A machine-learned model estimated all of the following values to approximate the stated functional; they are not calculations or measurements. Some random noise has been added.

The ML-predicted r2SCAN number for the relaxed interfacial work of separation of the Ir(111)/fluorite-type CeO2(111) boundary decorated with 4.5e14 atoms/cm² of O (remark: not checked against measurements) is 0.8 J/m2.
Within ML-predicted r2SCAN, the interfacial work of separation for the Ta(110)/Ta2O5(100) (B-type pentoxide structure) junction incorporating N at 8.7 atoms per nm² (remark: not checked against measurements) comes to 1.47 J/m².
For an interstitial O atom and the Zn interstitial side by side in Ge (Fd-3m), the pair binding strength (energy by which the neutral pair lies below its separate neutral constituents) at the ML-predicted HSE06 level of theory is 1.1 eV.
The table lists the ML-predicted HSE06 defect-pair binding energy for a single Ge vacancy as a nearest neighbour of Be substituting for Si in SiGe, ordered as zinc blende (the real alloy is random) (remark: all defects neutral) as 1.1 eV.
Property: interface segregation energy (lowest-energy interface site minus semiconductor bulk site); system: Ag at an interstitial site at the interface of amorphous Sc0.6La0.4O1.5 on Si(001) (remark: an idealized interface; a learned potential made the glass); ML-predicted r2SCAN value: -1.28 eV.
The ML-predicted r2SCAN+rVV10 data give the relaxed film-substrate work of separation for the In(101)/NbSi2(0001) (C40 structure) stack with 1.0e15 O atoms per square centimetre between the layers (remark: this method has passed no lab check, and failed one on pairs that react) as 0.72 J/m2.
Entry for a single Zn interstitial paired with Ru occupying one Ga site at nearest-neighbour distance in In0.5Ga0.5As, with In and Ga in alternate (001) planes (the real alloy is mostly random): ML-predicted HSE06 binding energy (separated minus paired, all defects neutral) = 1.19 eV.
Note on an interface between Cu2As and Si(001) containing the Mo interstitial (remark: an idealized interface): interface segregation energy (lowest-energy interface site minus semiconductor bulk site) with ML-predicted r2SCAN is about -1.55 eV.
